{"compound": "stack of two ZnPSe3 monolayers", "method": "ML-r2SCAN+rVV10", "remark": "this method failed a lab check", "reversible work of separation per unit interface area [J/m^2]": 0.26}
{"compound": "monoclinic Ga2Se3", "space_group": "Cc, #9", "system": "gallium vacancy (VGa)", "method": "ML-HSE06 hybrid DFT", "remark": "further charges may be stable", "transition level ε(+/0) measured from the VBM [eV]": 0.3}
{"compound": "HgTc2O8", "space_group": "P-3m1", "system": "(01-12) surface", "method": "ML-r2SCAN+rVV10", "specific surface energy [J/m^2]": 0.2}
{"compound": "junction between Si0.09375Ge0.90625 and Al0.125Ga0.875As0.6875Sb0.3125 on GaAs(001)", "method": "ML-HSE06 + SOC", "remark": "this method failed a lab check", "valence-band offset (Si0.09375Ge0.90625 minus Al0.125Ga0.875As0.6875Sb0.3125) [eV]": 0.1}
{"compound": "GaN/Nb0.7Mg0.3O2.05 interface", "method": "ML-r2SCAN with hybrid band edges", "remark": "a learned potential made the glass; this method failed a lab check", "conduction-band offset (Nb0.7Mg0.3O2.05 minus GaN) [eV]": 1.0}
{"compound": "orthorhombic BaSbO2Br", "space_group": "Cmcm, #63", "method": "ML-r2SCAN meta-GGA", "ion-clamped dielectric constant": 3.9}
{"compound": "MgAl2C2(10-11)/CuInSe2(110) junction", "method": "ML-r2SCAN+rVV10 with HSE06 band edges", "valence-band offset (MgAl2C2 minus CuInSe2) [eV]": 0.2}
{"compound": "ScCo/GaN(10-10) interface", "method": "ML-r2SCAN with HSE06 band edges", "remark": "this method failed a lab check", "ΦBn [eV]": 0.6}
{"compound": "cubic SmCoO3", "space_group": "Pm-3m, #221", "method": "ML-r2SCAN+U", "ion-clamped dielectric constant": 7.1}
{"compound": "orthorhombic Mg2Ga2O5", "space_group": "Pbam, #55", "method": "ML-r2SCAN meta-GGA", "ion-clamped dielectric constant": 3.4}
{"compound": "junction between β-Al1.25In0.25Ga0.5O3 and β-Al0.75Ga1.25O3 on β-Al1.5In0.25Y0.25O3(010)", "method": "an ML model of a dielectric-dependent hybrid + SOC", "remark": "this method failed a lab check", "valence-band offset (β-Al1.25In0.25Ga0.5O3 minus β-Al0.75Ga1.25O3) [eV]": -0.2}
{"compound": "(01-11) trigonal ordered Sn0.25Ge0.5Si0.25 surface", "space_group": "P-3, #147", "method": "ML-RPBE", "ΔE_N (RPBE) [eV]": 0.3}
{"compound": "amorphous Si34H21N34C11 at 2.465 g/cm³", "method": "ML-r2SCAN+rVV10", "remark": "a learned potential made the glass", "per-atom formation energy [eV atom⁻¹]": -0.6}
{"compound": "FeRh(110)/cubic CdS(110) interface", "method": "ML-r2SCAN+rVV10 with HSE06 band edges", "remark": "this method failed a lab check", "ΦBn [eV]": -0.1}
{"compound": "cubic Mn3Fe20B6", "space_group": "Fm-3m, #225", "system": "Fe and Mn on each other's sites, charge: 0", "method": "ML-r2SCAN meta-GGA", "antisite pair formation energy (nearby sites) [eV]": -0.2}
{"compound": "PbTi0.25Ge0.75O3/NaNbO3 on LaAlO3(001)", "method": "an ML model of a dielectric-dependent hybrid + SOC", "remark": "this method failed a lab check", "conduction-band offset (NaNbO3 minus PbTi0.25Ge0.75O3) [eV]": -0.4}